Predictions of a model fitted to DFT for real and hypothetical materials:

formula; symmetry; method; minimum principal-axis bare plasma energy ħω_p,min [eV]
Y4NiPd3; Pm; ML-r2SCAN meta-GGA; 2.9
Au12FMg3; Cmme; ML-r2SCAN meta-GGA; 4.9
B4CaCr; P6/mmm; ML-r2SCAN meta-GGA; 1.7
RuPt4; I4/m; ML-r2SCAN meta-GGA; 5.2
Ir2SbSnSr; P4/nmm; ML-r2SCAN meta-GGA; 2.5
Ba2Cu4GeP3; Pmm2; ML-r2SCAN meta-GGA; 1.6
Fe11MgNb3NiO16; P4/mmm; ML-r²SCAN+U; 0.5
As3Na2Sb3Sn8; R-3m; ML-r2SCAN meta-GGA; 1.0
In6Pd3Pr; Pmmn; ML-r2SCAN meta-GGA; 2.7
GaMoSc2; P4_2/mmc; ML-r2SCAN meta-GGA; 3.0
AuBa2Sb3; Fmmm; ML-r2SCAN meta-GGA; 1.5
BCaFe4; P6/mmm; ML-r2SCAN meta-GGA; 2.7
IrOs3Sc2; P6_3/mmc; ML-r2SCAN meta-GGA; 3.3
Mg2Pd2CuZn5; P4/mbm; ML-r2SCAN meta-GGA; 5.6
InLaNiPd; R3m; ML-r2SCAN meta-GGA; 3.8
Au3SbSr; Cmcm; ML-r²SCAN+rVV10; 2.9
BGaSn2; Cmmm; ML-r2SCAN meta-GGA; 4.7
BaC2Sn2; I4/mmm; ML-r2SCAN meta-GGA; 2.0
InHf2Co9; P4/mmm; ML-r2SCAN meta-GGA; 2.8
MnBeAu; P4/nmm; ML-r2SCAN meta-GGA; 3.8
AlAu6Ba2Ge; Immm; ML-r2SCAN meta-GGA; 3.5
As3Co2Er3Hf6Pd19Zn6; Pmm2; ML-r2SCAN meta-GGA; 1.4
F2MoNi; R-3m; ML-r²SCAN+U+rVV10; 0.5
CoHf4Ni; P4/mmm; ML-r2SCAN meta-GGA; 3.1
CuFe2Pr; P2_1/m; ML-r2SCAN meta-GGA; 2.0
CuIn2Rh; P4/mmm; ML-r2SCAN meta-GGA; 5.7
TaW4; I4/mmm; ML-r2SCAN meta-GGA; 6.2
EuMgPb; Pnma; ML-r2SCAN meta-GGA; 1.1
PdPt14Zn; P-3m1; ML-r2SCAN meta-GGA; 5.5
NdTe2; P4/nmm; ML-r2SCAN meta-GGA; 0.5
Nb6SnBi; Pm-3; ML-r2SCAN meta-GGA; 2.9
Mn2NiPt3Zn15; P2/m; ML-r2SCAN meta-GGA; 3.4